LiYCd2Te4 [P-3m1] was studied in ML-HSE06, where its estimated lowest direct bandgap equals 2.10 eV.
Within ML-HSE06, Rb3LiV2O7 [C2221] is found to have an estimated lowest direct bandgap of 5.29 eV.
Ag2PbF6 [P-3m1] was studied in ML-HSE06, where its estimated lowest direct bandgap equals 1.88 eV.
Within ML-HSE06, K10In3Bi5As2S20 [Pc] is found to have an estimated lowest direct bandgap of 2.73 eV.
Gd2HfN2Te2 [I4/mmm] was studied in ML-HSE06, where its estimated lowest direct bandgap equals 1.26 eV.
Ba24NiZr5O36 [P-3] was studied in ML-r2SCAN, where its estimated lowest direct bandgap equals 1.72 eV.
CaCo2O4 [P4122] was studied in ML-HSE06, where its estimated lowest direct bandgap equals 2.92 eV.
Tl8Ga6Se11 [Cm] was studied in ML-HSE06+D3, where its estimated lowest direct bandgap equals 1.68 eV.
Within ML-r²SCAN+rVV10, BaLi9Sb4AuSe12 [P-1] is found to have an estimated lowest direct bandgap of 1.70 eV.
ZnB8S [R3m] was studied in ML-r2SCAN, where its estimated lowest direct bandgap equals 1.60 eV.
PoPb4O8 [R-3m] was studied in ML-r²SCAN+U, where its estimated lowest direct bandgap equals 1.48 eV.
PbZn16Si7O40 [Cm] was studied in ML-GW (G0W0 from r²SCAN), where its estimated lowest direct bandgap equals 4.73 eV.
Within ML-GW (G0W0 from r²SCAN), Ba3Te2S [P-3m1] is found to have an estimated lowest direct bandgap of 3.32 eV.
Ba4SiNi4Ge7O24 [C2] was studied in ML-HSE06, where its estimated lowest direct bandgap equals 4.49 eV.
Within ML-HSE06, Ba3S2MoO9 [Immm] is found to have an estimated lowest direct bandgap of 2.18 eV.
AlSi3N5 [R3m] was studied in ML-r2SCAN, where its estimated lowest direct bandgap equals 3.50 eV.